Estimates for ideal, clean interfaces

formula & functional & remark & interfacial work of separation [J m⁻²] \\
\hline
Ba3P4(010) [Fdd2] on KPrO2(10-14) [R-3m] & ML-predicted r²SCAN+rVV10 & - & 0.45 \\
I-42d CuGaSe2(101) on I4/mmm Ba2HfS4(110) & ML-predicted r²SCAN+rVV10 & - & 0.65 \\
TiTc(110) [Pm-3m] on Mo2GaC(10-10) [P6_3/mmc] & ML-predicted r²SCAN+rVV10 & - & 3.9 \\
MgAu(110) [Pm-3m] on SrCaSi(100) [Pnma] & ML-predicted r²SCAN+rVV10 & this method failed a lab check: work of separation & 1.11 \\
Au(100) [Fm-3m] on LuNiSb(100) [F-43m] & ML-predicted r²SCAN+rVV10 & this method failed a lab check: work of separation & 2.38 \\
YSi(001) [Cmcm] on VRh3(110) [Pm-3m] & ML-predicted r²SCAN+rVV10 & - & 4.11 \\
MgIn2S4(100) [Fd-3m] on Ag2O3(010) [Fdd2] & ML-predicted r²SCAN+rVV10 & - & 2.15 \\
Pnma Li3PO4(101) on Cmcm Sr3Sn2O7(100) & ML-predicted r²SCAN+rVV10 & - & 0.96 \\
SrPd2(111) [Fd-3m] on NbSb2(10-1) [C2/m] & ML-predicted r²SCAN+rVV10 & - & 1.85 \\
Li(110) [Im-3m] on Zr5Te4(110) [I4/m] & ML-predicted r²SCAN+rVV10 & - & 1.05 \\
Ir3Ge7(100) [Im-3m] on Ta(100) [Im-3m] & ML-predicted r²SCAN+rVV10 & - & 3.9 \\
ScSe(100) [Fm-3m] on Ni3N(0001) [P6_322] & ML-predicted r²SCAN+rVV10 & - & 2.72 \\